Surrogate-model predictions for materials that may not exist (not calculations):

[ML-r2SCAN] Pa2NdAg3 (space group Fmmm): heat of formation = -0.03 eV/atom
[ML-r2SCAN+rVV10] amorphous Si20.4Hf12.9Al2.5O52N12.2 (remark: a learned potential made the glass): modulus of elasticity in tension = 113 GPa
[ML-r2SCAN] Ti2ZrN (space group P63/mmc): compression modulus = 147 GPa
[ML-r2SCAN+rVV10] Hg2Ag11Br13Cl2 (space group P21/c): mh* = 1.76 m_0
[ML-r2SCAN] Nb2TiIn4Pd4 (space group Pm): unscreened plasma frequency = 2.54 eV
[ML-r2SCAN+rVV10] NaSbP2S6 (space group P21/c): shear modulus of elasticity = 12.2 GPa
[ML-r2SCAN+U] Ge4TeSe3S3O (space group Cm): compression modulus = 12.4 GPa
[ML-r2SCAN] Al2Au2AgBa (space group P-3m1): unscreened plasma frequency = 5.02 eV